Output of a DFT surrogate for real and hypothetical materials (not first-principles results):

Compound  Symmetry  Case  Method  Remark  Result
Li1 Lu1 S1 Te1  R3m, No. 160  -  ML-r2SCAN meta-GGA  -  bulk modulus 42 GPa
Cu1 Ga1 Te4 Zn2  P222$_1$, No. 17  interstitial Al atom  an ML model of the study of a defect (r²SCAN, against HSE06's band edges)  further charges may be stable  defect's formation energy in mid-gap, under the growth that favours it 3.0 eV
Mg6 O8 Ti1  Fm$\bar{3}$m, No. 225  Ta incorporated on the Ti sublattice  ML-r²SCAN with HSE06 band edges  further charges may be stable  transition level above valence band (+1/0) 4.7 eV
Si2 Zn3  P$\bar{3}$m1, No. 164  -  ML-optB86b-vdW  -  estimated band gap 0.0 eV
Mg2Ge2As3Sb  C2  -  ML-r²SCAN+rVV10  without LO-TO splitting  highest zone-center phonon frequency 303 cm-1
Pb(111) on CaSnO3(001) (orthorhombic perovskite structure)  -  -  ML-r²SCAN+rVV10  this method failed a lab check  work of separation 0.7 J/m²
amorphous Al$_{0.47}$Ti$_{0.4}$Hf$_{0.13}$O$_{1.765}$  -  -  ML-r2SCAN meta-GGA  a learned potential made the glass  static dielectric constant 17
K3 Sn1 Te3  C2/m, No. 12  -  ML-r²SCAN+rVV10  -  mean electron effective mass 0.6 m_e
Cl3 O1 Ta1  P6$_3$/m, No. 176  -  ML-HSE06 hybrid DFT  -  estimated band gap 4.4 eV
Mg2 Ru1 Sr3  R$\bar{3}$m, No. 166  (11$\bar{2}$6) slab  ML-r2SCAN meta-GGA  -  work function 2.6 eV
Al2 Cu6 Hg5 Te17 V6  P$\bar{1}$, No. 2  -  ML-r²SCAN+rVV10  -  shear modulus 16 GPa
Tb$_2$Te$_3$ (terbium(III) telluride)  Fddd, No. 70  vacant Te site  ML-r²SCAN with HSE06 band edges  further charges may be stable; 4f levels left out  transition level above valence band (0/-1) 1.5 eV
Al32 O47  P2, No. 3  O-on-Al antisite, growth conditions most conducive to defect formation  ML-r²SCAN with HSE06 band edges  further charges may be stable  formation energy with Fermi level in mid gap 5.2 eV
Zr4GaC3  P63/mmc  neutral Ga vacancy, Ga-rich  ML-r2SCAN meta-GGA  -  formation energy 2.5 eV
In (101)/PdCoO$_2$ (01$\bar{1}$2)  -  -  ML-r²SCAN+rVV10  this method failed a lab check  work of separation 1.6 J/m²
Cu1 Ga1 S4 Sn1  Imma, No. 74  (110) slab  ML-r2SCAN meta-GGA  -  ionization energy 5.6 eV